Surrogate-model predictions

Within surrogate r2SCAN+rVV10, Ni₃Si (100) deposited on NbGa₃ (101) is found to have a separation work of 4.15 J m-2.

Within surrogate r2SCAN+rVV10, P63/mmc Ta3AlC2(0001) on P-3m1 ZrTe2(0001) is found to have a separation work of 1.69 J m-2.

Within surrogate r2SCAN+rVV10, I4/mmm Pt2Si(112) on F-43m BeTe(100) (remark: this method failed a lab check: work of separation) is found to have a separation work of 1.59 J m-2.

Within surrogate r2SCAN+rVV10, cubic La (100) deposited on monoclinic Al₂O₃ (100) (remark: this method failed a lab check: work of separation) is found to have a separation work of 0.67 J m-2.

Zr₂InN (0001) deposited on PtGe₂ (110) was studied in surrogate r2SCAN+rVV10, where its separation work equals 3.55 J m-2.

Within surrogate r2SCAN+rVV10, ZrB₂ (101̄1) deposited on Ti (101̄0) is found to have a separation work of 4.29 J m-2.

Pt(001) on V-ended VB2(0001) (aluminium diboride structure) was studied in surrogate r2SCAN+rVV10 (remark: this method has passed no lab check, and failed one on pairs that react), where its ideal work of separation (W_sep) equals 6.24 J m-2.

Fm-3m RbH(110) on F-43m Li2AgSb(110) was studied in surrogate r2SCAN+rVV10, where its separation work equals 0.67 J m-2.

Ir (001) deposited on ZrSi (111) was studied in surrogate r2SCAN+rVV10 (remark: this method has passed no lab check, and failed one on pairs that react), where its ideal work of separation (W_sep) equals 5.02 J m-2.

Within surrogate r2SCAN+rVV10, RuO₂ (101) deposited on cubic ZnS (100) (remark: this method failed a lab check: work of separation) is found to have a separation work of 0.74 J m-2.

Within surrogate r2SCAN+rVV10, Sb (0001) deposited on brookite-type TiO₂ (110) (remark: this method failed a lab check: a work of adhesion's change between two substrates) is found to have an ideal work of separation (W_sep) of 0.34 J m-2.

Mo₂N (001) deposited on GdSb (100) was studied in surrogate r2SCAN+rVV10, where its separation work equals 3.05 J m-2.

Fm-3m Na2O(111) on R-3m Ba2NF(01-12) was studied in surrogate r2SCAN+rVV10, where its separation work equals 0.76 J m-2.

Within surrogate r2SCAN+rVV10, P4/mmm TiAl(101) on P-62m Pd2Si(0001) is found to have a separation work of 3.41 J m-2.

V₅Si₃ (100) deposited on CoSi (110) was studied in surrogate r2SCAN+rVV10, where its separation work equals 4.12 J m-2.

Fm-3m Pb(111) on Cmcm CaAg(010) was studied in surrogate r2SCAN+rVV10, where its separation work equals 1.23 J m-2.

Within surrogate r2SCAN+rVV10, R-3m Bi(01-12) on P213 RhSi(100) is found to have a separation work of 1.51 J m-2.

Within surrogate r2SCAN+rVV10, P212121 ZnO2H2(001) on P-31m CaSb2O6(11-20) is found to have a separation work of 1.95 J m-2.

Within surrogate r2SCAN+rVV10, V₃B₂ (201) deposited on ScGe (010) is found to have a separation work of 2.94 J m-2.

Within surrogate r2SCAN+rVV10, C2/c Pd5B2(100) on Fd-3m LaPt2(111) is found to have a separation work of 3.45 J m-2.

Within surrogate r2SCAN+rVV10, Ni (111) deposited on YRh₂ (111) is found to have a separation work of 3.48 J m-2.

Within surrogate r2SCAN+rVV10, Os (0001) deposited on ZrC (001) (remark: this method has passed no lab check, and failed one on pairs that react) is found to have an ideal work of separation (W_sep) of 3.41 J m-2.

Within surrogate r2SCAN+rVV10, P41212 Ti5Si4(101) on Pm-3n Mo3Ga(100) is found to have a separation work of 4.41 J m-2.

Within surrogate r2SCAN+rVV10, Nb₄AlC₃ (0001) deposited on Ba₄Sb₂O (001) (remark: this method failed a lab check: work of separation) is found to have a separation work of 1.37 J m-2.

Within surrogate r2SCAN+rVV10, Ni₃Si (111) deposited on GeSb₂Te₄ (0001) (remark: this method failed a lab check: work of separation) is found to have a separation work of 1.32 J m-2.

Within surrogate r2SCAN+rVV10, cubic C (100) deposited on KF (100) is found to have a separation work of 0.43 J m-2.

Within surrogate r2SCAN+rVV10, Ba₃SnO (111) deposited on CdF₂ (111) (remark: this method failed a lab check: work of separation) is found to have a separation work of 2.18 J m-2.

Within surrogate r2SCAN+rVV10, R-3 CaPdF6(01-12) on P63/mmc MgMoN2(0001) is found to have a separation work of 4.85 J m-2.

P4/mmm FePt(100) on Fm-3m Rb2Se(110) was studied in surrogate r2SCAN+rVV10 (remark: this method failed a lab check: work of separation), where its separation work equals 0.99 J m-2.

Within surrogate r2SCAN+rVV10, Cd (0001) deposited on Au (110) is found to have a separation work of 1.95 J m-2.

Ba₂Nb₅O₉ (001) deposited on NbRu (111) was studied in surrogate r2SCAN+rVV10, where its separation work equals 2.77 J m-2.

Y (0001) deposited on Hf-terminated SrHfO₃ (101) was studied in surrogate r2SCAN+rVV10 (remark: this method failed a lab check: a work of adhesion's change between two substrates), where its ideal work of separation (W_sep) equals 1.79 J m-2.